All values below are estimates from a machine-learned model of what the named method would give, not calculations or measurements. Some random noise has been added.

With estimated HSE06, the binding energy (neutral pair relative to its separate neutral parts, positive if bound) for a pair of adjacent defects in monolayer WSe2 comprising substitutional Ni on the W site and substitutional Mg on the W site is 1.3 eV.
The defect-defect binding energy that estimated HSE06 assigns to monolayer MoSe2 with an adsorbed H atom sitting right next to an adsorbed Cr atom (remark: all defects neutral) is 1.27 eV.
For the binding energy for an extra Nb atom between lattice sites as a nearest neighbour of Pt occupying one Si site in silicon (remark: all defects neutral), the estimated HSE06 value is about 1.4 eV.
Within the estimated r2SCAN approximation, the best-site segregation energy for substitutional In sitting between the Zr (hcp) film and the Si(111) surface (remark: an idealized interface) takes the value -1.43 eV.
What does estimated r2SCAN give for the solute segregation energy (energy with the dopant at its preferred interface site less that with it in the semiconductor) of a single N interstitial located at the Ge(111)/W boundary (remark: an idealized interface)? -2.1 eV.
With exchange and correlation described by estimated r2SCAN+rVV10, the work of separation after relaxation for Al(111) on LaB6(111) (calcium hexaboride structure) with 2/3 ML of O between them (remark: this method has passed no lab check, and failed one on pairs that react) is 0.3 J/m2.
Checked the estimated HSE06 incremental interstitial binding energy for the complex formed when a single Zn interstitial joins a vacancy decorated with one Se on adjacent substitutional sites in Ge (remark: all defects neutral) and got 4.4 eV.
Our estimated HSE06 estimate of the neutral complex binding energy for a complex of a substitutional Be atom and substitutional Sr at nearest-neighbour separation in germanium is 1.57 eV.
Here the relaxed separation work for Ga(010) on wurtzite-type BeO(11-20) with 13.8 atoms of N per square nanometre trapped beneath the film (remark: this method failed a lab check: a work of adhesion's change between two substrates) is given by estimated r2SCAN+rVV10 as 0.1 J/m².
Estimated relaxed separation work (lower of the values for leaving the impurity on the film or on the substrate) for a film of Co(0001) on Sn-ended orthorhombic perovskite-type SrSnO3(010) with 6.1e14 atoms/cm² of S at the interface (remark: this method failed a lab check: a work of adhesion's change between two substrates) (estimated r2SCAN+rVV10): about 0.43 J/m2.
Going by estimated r2SCAN, the relaxed work of separation (cost per unit area of detaching the film, with the impurity on the more favourable face) for an overlayer of Rh(111) on lithium niobate-type LiTaO3(10-10) with 0.12 ML of H at the buried interface (remark: not checked against measurements) should be about 0.8 J/m².
Our estimated HSE06 estimate of the pairwise binding energy for one Zn atom in an interstitial position in the first coordination shell of interstitial Li in InP (remark: all defects neutral) is about 0.8 eV.
At the estimated r2SCAN level, the relaxed separation work for the interface between TiN(001) and Mo-ended Mo3Si(110) (A15 structure) containing F at 5.0 atoms per nm² (remark: not checked against measurements) is 0.7 J/m2.
Based on estimated HSE06, the pair binding energy (neutral charge states, negative if unbound) for the nearest-neighbour configuration of the Si monovacancy and the Au-on-Si substitution in α-quartz SiO2 is estimated at 2.4 eV.
Next is a single B interstitial where V3Ge meets Si(110) (remark: an idealized interface), where estimated r2SCAN puts the dopant segregation energy (positive if the dopant prefers the semiconductor interior to every interface site) at -2.7 eV.
Applied to Cu at an interstitial site at the interface between Ca (fcc) and Si(001) (remark: an idealized interface), estimated r2SCAN gives the interfacial segregation energy (energy at the preferred interface site, taking the semiconductor interior as zero) as -1.63 eV.
The relaxed work of separation (cost per unit area of detaching the film, with the impurity on the more favourable face) that estimated r2SCAN+rVV10 assigns to a film of Bi(0001) on Ta-ended TaB2(0001) (aluminium diboride structure) with O at an areal density of 11.3 nm^-2 at the interface (remark: this method has passed no lab check, and failed one on pairs that react) is 0.2 J/m².
The estimated r2SCAN number for the segregation energy per dopant atom of an interface between Hf3Si2 (U3Si2 type) and Si(111) containing the B_Si substitutional defect (remark: an idealized interface) is -1.14 eV.
